Machine-learning estimates for known or invented materials (not calculations).

[ML-r²SCAN] hexagonal YNi6O8 (P63mc): hydrostatic bulk modulus = 173 GPa
[ML-r²SCAN] Ba5Y5Ga2 (P63/mcm): hydrostatic bulk modulus = 21 GPa
[ML-r²SCAN] tetragonal CaMg2Ge2 (I4/mmm): hydrostatic bulk modulus = 54 GPa
[ML-r2SCAN+rVV10] orthorhombic SrRhSb2 (Cmcm): hydrostatic bulk modulus = 72 GPa
[ML-r²SCAN] Ba3Sr3InB2 (Fmm2): hydrostatic bulk modulus = 17 GPa
[ML-r2SCAN+rVV10] orthorhombic C11H21AuCl4N2 (Cmc21): hydrostatic bulk modulus = 12 GPa
[ML-r²SCAN] rhombohedral Ag6(SbF6)F6 (R-3): hydrostatic bulk modulus = 42 GPa
[ML-r²SCAN] orthorhombic LaSc2RhPt2Sn3 (Amm2): hydrostatic bulk modulus = 119 GPa
[ML-r2SCAN+U] monoclinic CuMoTi4O12 (C2): hydrostatic bulk modulus = 141 GPa
[ML-r²SCAN] NdGa3(BO3)4 (C2/c): hydrostatic bulk modulus = 183 GPa
[ML-r²SCAN] tetragonal FeCo3Pd3Rh (P4/mmm): hydrostatic bulk modulus = 192 GPa
[ML-r²SCAN] tetragonal La2NiMgN (P42mc): hydrostatic bulk modulus = 70 GPa
[ML-r²SCAN] tetragonal Ca2GePt7P3 (I-4m2): hydrostatic bulk modulus = 161 GPa
[ML-r²SCAN] Ca2MgPt2In3 (Cm): hydrostatic bulk modulus = 64 GPa
[ML-r²SCAN] orthorhombic Y8Cu4Ag3Pd9 (Ibam): hydrostatic bulk modulus = 103 GPa
[ML-r²SCAN] ScGeNbO6 (P-1): hydrostatic bulk modulus = 192 GPa
[ML-r²SCAN] Sr2Ru2Ir3B4 (Fmmm): hydrostatic bulk modulus = 177 GPa
[ML-r2SCAN+U] monoclinic Mg2CrMoO6 (P21/c): hydrostatic bulk modulus = 199 GPa
[ML-r2SCAN+rVV10] monoclinic TmAg8Bi7Se9S7 (Cc): hydrostatic bulk modulus = 46 GPa
[ML-r2SCAN+rVV10] monoclinic HS2ClO8 (P21/c): hydrostatic bulk modulus = 13 GPa
[ML-r²SCAN] orthorhombic MgAl3SnO6(BO3) (Pnma): hydrostatic bulk modulus = 170 GPa
[ML-r2SCAN+U] cubic Ra2CrTaO6 (Fm-3m): hydrostatic bulk modulus = 168 GPa
[ML-r²SCAN] trigonal Ti2C (P-31m): hydrostatic bulk modulus = 178 GPa
[ML-r²SCAN] monoclinic RuSi31 (Cm): hydrostatic bulk modulus = 99 GPa
[ML-r²SCAN] orthorhombic LaIn2Al10 (Cmcm): hydrostatic bulk modulus = 73 GPa
[ML-r²SCAN] orthorhombic Pr7Tl3N2 (Cmmm): hydrostatic bulk modulus = 66 GPa
[ML-r²SCAN] orthorhombic BaCu(NO4)Cl (P212121): hydrostatic bulk modulus = 44 GPa
[ML-r²SCAN] Ca3ScRu2O9 (P-3m1): hydrostatic bulk modulus = 179 GPa
[ML-r²SCAN] LuPdGa (P-62m): hydrostatic bulk modulus = 110 GPa
[ML-r²SCAN] orthorhombic LaSr2PdPt2Sn3 (Amm2): hydrostatic bulk modulus = 79 GPa
[ML-r²SCAN] KLiSeF6 (P312): hydrostatic bulk modulus = 29 GPa
[ML-r²SCAN] tetragonal Ti2RuIr2PdAl2 (P-4m2): hydrostatic bulk modulus = 224 GPa